According to ML-r²SCAN, Mn<sub>4</sub>InCo<sub>2</sub>BSb (P-3m1, no. 164) has a highest plasma frequency of 2.82 eV.